Estimates, from a fitted model

# ML-estimated Debye temperature Θ_D [K]; ML-estimated thermal conductivity [W/(m K)]; ML-estimated compression modulus [GPa]; ML-estimated average atomic volume [Å³]
EuNi$_{1.95}$As$_{1.99}$Ge$_{0.01}$ | 230 13.9 72 16.77
Ni$_{3}$Au | 317 77 180 12.41
K$_{2}$SN$_{5}$ | 283 1.87 19.4 17.74
KHo(WO$_{4}$)$_{2}$ | 316 2.89 113 13.08
AlTa$_{3}$S$_{6}$ | 324 3.38 111 18.26
LaAl$_{2}$Nb$_{2}$ | 300 11.1 100 20.7
V$_{5}$Mn | 432 32.3 167 13.43
Zr$_{4}$Ga$_{2}$O | 336 7.5 143 17.46